Estimated by a model fitted to DFT

| Crystal | Space group | System | Functional | Remark | Result |
|---|---|---|---|---|---|
| monoclinic ZrO2 | P21/c | 1NN complex of the Ga_O substitutional defect with the Ge_Zr substitutional defect | ML-estimated HSE06 | shallow levels aren't counted | +1/0 thermodynamic level (from VBM) 3.18 eV |
| Hf0.5Zr0.5O2 in hafnia's polar orthorhombic form, with Hf and Zr in alternate (001) planes | - | complex of Na substituting for Zr and substitutional Ti on the Hf sublattice | ML-predicted HSE06 | shallow levels aren't counted | location of ε(0/-1) above the valence band edge 0.92 eV |
| α-quartz GeO2 | P3121 | Ca_Ge-F_O complex | estimated HSE06 | shallow levels aren't counted | thermodynamic +1/0 level above the valence band 1.58 eV |
| 2H-WS2 | - | substitutional Ga on the W site next to Ta on the W sublattice | ML-HSE06 | shallow levels aren't counted | ε(-2/-3) above the valence band maximum 1.04 eV |
| bixbyite In2O3 | - | N atom occupying an O site paired with Ta replacing an In atom | ML-HSE06 | shallow levels aren't counted | +3/+1 charge-state transition energy above the VBM 0.94 eV |
| α-GaN | - | nearest-neighbor pair of a Li_i interstitial and a V_Ga vacancy | ML-predicted HSE06 | shallow levels aren't counted | ε(+1/0) referenced to the valence band edge 0.67 eV |
| zinc-blende GaSb | - | Lu_Ga substitution paired with selenium on the antimony site | ML-predicted HSE06 | shallow levels aren't counted | +1/-1 ionization level above the VBM 0.74 eV |
| zinc-blende ZnS | - | single Sr atom replacing Zn with a single H interstitial as its nearest neighbour | surrogate HSE06 | shallow levels aren't counted | location of ε(+1/-1) above the valence band edge 2.24 eV |
| zinc-blende AlAs | F-43m | substitutional tin on the aluminum sublattice beside substitutional arsenic on the aluminum sublattice | surrogate HSE06 | shallow levels aren't counted | transition level above valence band (+2/+1) 0.72 eV |
| sapphire (Al2O3) | - | arsenic replacing an oxygen atom next to sodium on the aluminum site | ML-predicted HSE06 | shallow levels aren't counted | +5/+4 ionization level above the VBM 0.61 eV |
| 2H-WSe2 | P63/mmc | B on the W sublattice next to Al on the W sublattice | ML-estimated HSE06 | shallow levels aren't counted | 0/-1 charge-state transition energy above the VBM 0.38 eV |
| α-quartz SiO2 | - | As on Si's site next to interstitial C | estimated HSE06 | shallow levels aren't counted | thermodynamic +1/0 level above the valence band 3.79 eV |
| diamond | - | interstitial Cl atom immediately neighbouring one Al atom in place of a host C atom | ML-estimated HSE06 | shallow levels aren't counted | ε(+2/+1) − E_V 0.14 eV |
| 3C-SiC | - | complex of substitutional Co on the C sublattice and substitutional N on the C sublattice | ML-HSE06 | shallow levels aren't counted | position of the +2/+1 level above the VBM 0.75 eV |
| hexagonal La2O3 | - | complex of As replacing a La atom and N substituting for O | ML-predicted HSE06 | shallow levels aren't counted | thermodynamic +6/+5 level above the valence band 1.22 eV |
| rock-salt MgO | - | interstitial Ni atom paired with the Sc_Mg substitutional defect at nearest-neighbour distance | ML-predicted HSE06 | shallow levels aren't counted | +2/+1 thermodynamic level (from VBM) 3.48 eV |